ML-GW (G₀W₀@r²SCAN) predicts that PbAl2Ge2O8 (space group C2/c) has a predicted band gap of 6.54 eV. ML-r²SCAN gives the mercury platinum sulfide HgPt4S5 (space group P4_2/m) a bulk modulus of 126 GPa. an ML model of a dielectric-dependent hybrid + SOC predicts that Ba0.5Sr0.5Hf0.25Sn0.75O3/NaTa0.75Nb0.25O3 on K0.5Na0.5Ta0.75Nb0.25O3(001) (remark: this method failed a lab check) has a hole barrier from the first layer into the second of -0.38 eV. an ML model of an optimally tuned hybrid with spin-orbit coupling gives ordered K0.5Na0.5PbBr3 (space group R3) a predicted band gap of 4.05 eV.